| compound | functional | remark | mass density (ρ) [g/cm³] |
|---|---|---|---|
| amorphous germanium oxynitride (N/(N+O) = 0.4) | ML-r2SCAN+rVV10 | a learned potential made the glass | 4.42 |
| amorphous La0.53Sn0.35Cu0.12 | ML-r2SCAN | a learned potential made the glass | 6.49 |
| amorphous Ge0.04P0.02Se0.94 | ML-r2SCAN+rVV10 | a learned potential made the glass | 4.15 |
| amorphous W52Al37Ga11 oxynitride with 32% N | ML-r2SCAN+rVV10 | a learned potential made the glass | 6.17 |
| amorphous Hf54Ta26Mo20 oxynitride with 30% N | ML-r2SCAN+rVV10 | a learned potential made the glass | 8.68 |
| amorphous Ge0.06Si0.2Te0.74 | ML-r2SCAN+rVV10 | a learned potential made the glass | 4.82 |
| amorphous Sr0.38Al0.34Ti0.23Hf0.05O1.45 | ML-r2SCAN+rVV10 | a learned potential made the glass | 4.10 |
| amorphous La0.6B0.22Te0.18 | ML-r2SCAN | a learned potential made the glass | 6.05 |